Calculated results with some random noise added

When the Au_Si substitutional defect and the H_i defect side by side in silicon is calculated with approximate HSE06, the +1/0 ionization level above the VBM is 0 eV. When a nearest-neighbor pair of a Sr_Hf substitution and Al in place of one Hf atom in polar orthorhombic HfO2 (space group Pca21) is calculated with approximate HSE06 (remark: the host may rearrange around Al_Hf–Sr_Hf(0)), the binding energy for Al_Hf(0) + Sr_Hf(0) → Al_Hf–Sr_Hf(0) is 1.34 eV. We ran approximate HSE06 on carbon at a nitrogen site paired with a scandium atom occupying a gallium site in hexagonal GaN and found that its charge-neutral pair binding energy is 0.08 eV. We ran approximate HSE06 on the 1NN complex of interstitial F with Ti at a site normally held by Si in 4H-SiC and found that its binding energy (positive if they attract) (Ti_Si(0) + F_i(-1) → Ti_Si–F_i(-1)) is 0.68 eV.